Surrogate-model predictions

| formula | space group | system | functional | remark | (+/0) donor level above the valence band [eV] |
|---|---|---|---|---|---|
| HfZrO4 | Pc | Ga on Hf's site next to interstitial H, an ordered alloy | estimated HSE06 hybrid DFT | shallow levels aren't counted | 0.55 |